| Crystal | Space group | Case | Theory | Remark | Result |
|---|---|---|---|---|---|
| K(110) on a Ti-terminated orthorhombic perovskite-structured CaTiO3(010) substrate | - | - | ML-r2SCAN+rVV10 with HSE06 band edges | - | electron barrier -0.10 eV |
| InGaAs (93.75% In)–InAlAs (75% In) heterointerface on InP(001) | - | - | ML-HSE06 + spin-orbit coupling | this method failed a lab check | electron barrier from the first layer into the second 0.35 eV |
| Y2Sc4PtSe5 | P2/m, No. 10 | (11-2) slab | ML-r²SCAN | - | work function 3.14 eV |
| Ga2GeTe | I-42d, No. 122 | (110) slab | ML-r²SCAN | - | ionization energy 4.84 eV |